# Surrogate-model predictions

Within ML-r²SCAN, the (110) surface plane of CuPt<sub>6</sub>Co (P4/mmm) is found to have a work function of 5.17 eV.